{"formula": "tetragonal La12YMg3", "sg": "#123", "xc": "ML-r²SCAN", "shear modulus [GPa]": 17.0}